Compound	Symmetry	Functional	Result
CuAl6Si2	P-62m, no. 189	ML-r²SCAN	absorptive part ε_2 of the interband dielectric function averaged from 800 to 2500 nm 68
AgHgBr3	Pm-3m	ML-r2SCAN+rVV10	elastic tensor component C44 5 GPa